Surrogate-model predictions

MgO (magnesium monoxide) in Fm3̄m, Al on the Mg site neighboring Nb on the Mg site (AlMg–NbMg)
functional: ML-HSE06
binding energy (positive if they attract) (Al_Mg(+1) + Nb_Mg(0) + e⁻ → Al_Mg–Nb_Mg(0)): 0.39 eV

c-elemental silicon, substitutional Ag neighboring substitutional P (AgSi–PSi)
functional: ML-HSE06
remark: shallow levels aren't counted
transition level above valence band (0/-1): 0.85 eV

rock-salt zirconium(III) nitride, vacancy-assisted diffusion of substitutional Hf on N sites
functional: ML-estimated r2SCAN
migration barrier: 3.86 eV

wurtzite beryllium monoxide, vacancy-assisted diffusion of substitutional As on O sites, q = +1
functional: ML-predicted HSE06
migration barrier: 3.41 eV

zinc-blende SiGe, Li on the Ge site neighboring an interstitial O atom (Li_{Ge}–Oᵢ), an ordered alloy
functional: ML-estimated HSE06
remark: shallow levels aren't counted
transition level above valence band (0/-1): 0.2 eV

Cu2O in Pn-3m, Ca on Cu's site next to N on O's site
functional: surrogate HSE06
binding energy (positive if they attract) (Ca_Cu(+1) + N_O(0) → Ca_Cu–N_O(+1)): 0.32 eV

3C-carborundum, Ni interstitial migration, q = +1
functional: ML-r2SCAN
migration barrier: 1.91 eV

monoclinic hafnium(IV) oxide in P2₁/c, S on the O site neighboring an interstitial Na atom (S_{O}–Naᵢ)
functional: surrogate HSE06
binding energy (positive if they attract) (S_O(+2) + Na_i(+1) → S_O–Na_i(+3)): -0.24 eV

2H-tungsten(IV) selenide, Cd on the W site neighboring Si on the Se site (CdW–SiSe)
functional: estimated HSE06
binding energy (positive if they attract) (Cd_W(0) + Si_Se(0) → Cd_W–Si_Se(0)): 1.2 eV

alpha-quartz germanium(IV) oxide, interstitial Li atom neighboring an interstitial Ni atom (Liᵢ–Niᵢ)
functional: surrogate HSE06
binding energy (positive if they attract) (Fermi level at the host's own trapped hole's level): -2.84 eV

c-boron nitride, Be on the B site neighboring Hf on the B site (BeB–HfB)
functional: ML-estimated HSE06
binding energy (positive if they attract) (Be_B(-1) + Hf_B(+1) → Be_B–Hf_B(0)): 0.83 eV

bixbyite yttrium sesquioxide, Si on the Y site neighboring an interstitial vanadium atom
functional: estimated HSE06
binding energy (positive if they attract) (between neutral defects): 2.27 eV